Neural-network predictions for real and hypothetical materials.

We ran ML-r²SCAN+U on Ag2F12InK (P-1) (calculated at 300 K) and found that its kL (no isotope scattering) is 1.05 W m⁻¹ K⁻¹. When MoO5Sr2 (Pna2_1) (calculated at 300 K) is calculated with ML-DFT (r2SCAN), the kL (no isotope scattering) is 1.82 W m⁻¹ K⁻¹. When Ac2ClI2N (Ibam) (calculated at 300 K) is calculated with ML-r²SCAN+rVV10, the kL (no isotope scattering) is 1.60 W m⁻¹ K⁻¹. When Li5O10Ta3 (P-1) (temperature: 300) is calculated with ML-DFT (r2SCAN), the r2SCAN-BTE orientationally averaged lattice thermal conductivity at 300 K in the isotopically pure limit is 3.05 W m⁻¹ K⁻¹. We ran ML-DFT (r2SCAN) on BaMg5N4 (C222_1) (calculated at 300 K) and found that its kL (no isotope scattering) is 4.4 W m⁻¹ K⁻¹. When Bi4STe5 (R-3m) is calculated with ML-r²SCAN+rVV10, the r2SCAN-BTE orientationally averaged lattice thermal conductivity at 300 K in the isotopically pure limit is 1.45 W m⁻¹ K⁻¹. We ran ML-DFT (r2SCAN) on MgO6WZn2 (C2/c) (calculated at 300 K) and found that its kL (no isotope scattering) is 5.8 W m⁻¹ K⁻¹. We ran ML-DFT (r2SCAN) on As2Ba5Bi2 (P2/m) and found that its r2SCAN-BTE orientationally averaged lattice thermal conductivity at 300 K in the isotopically pure limit is 0.74 W m⁻¹ K⁻¹.